Calculated results with some random noise added

Formula; Symmetry; System; Method; Remark; Result
wurtzite GaN; -; (Mg_Ga–Cd_Ga) defect complex; approximate HSE06 hybrid DFT; -; complex binding energy (E_F at midgap, positive means attraction) -0.89 eV
alpha-Al2O3; R-3c; (Vac_O–C_O) defect complex; approximate HSE06 hybrid DFT; C_O–v_O(+4) may not be converged; complex binding energy (C_O^•• + Vac_O^•• ⇌ (C_O–Vac_O)^••••, positive means attraction) -0.24 eV
baddeleyite-type HfO2; -; (Vac_O–Ti_Hf) defect complex; approximate HSE06 hybrid DFT; -; complex binding energy (Ti_Hf′ + Vac_O^• ⇌ (Ti_Hf–Vac_O)^×, positive means attraction) 1.12 eV